Values estimated by a neural network for possibly hypothetical materials (not first-principles results):

ML-r²SCAN+U and HSE06 predicts that Cr3In8CoB4O24 in P212121 has a total (electronic + ionic) dielectric constant of 11.3.
ML-hybrid DFT (HSE06) gives InGeO3 in P-31m a total (electronic + ionic) dielectric constant of 8.6.
ML-r²SCAN+U and HSE06 predicts that alpha-manganese(IV) fluoride has a total (electronic + ionic) dielectric constant of 5.43.
ML-r²SCAN and r²SCAN+rVV10 gives AgZnInS<sub>3</sub> in Cm, no. 8 a total (electronic + ionic) dielectric constant of 9.2.
ML-DFT (r2SCAN) gives BiTe<sub>3</sub>Pb in P2<sub>1</sub>/c, no. 14 a total (electronic + ionic) dielectric constant of 69.
ML-r²SCAN and r²SCAN+rVV10 gives LaGaSe<sub>2</sub> in Cm, no. 8 a total (electronic + ionic) dielectric constant of 22.2.
ML-r²SCANh predicts that MgO2 in Pa-3 has a total (electronic + ionic) dielectric constant of 6.33.
ML-DFT (r2SCAN) gives calcium metavanadate (CaV<sub>2</sub>O<sub>6</sub>) in C2/m, no. 12 a total (electronic + ionic) dielectric constant of 10.3.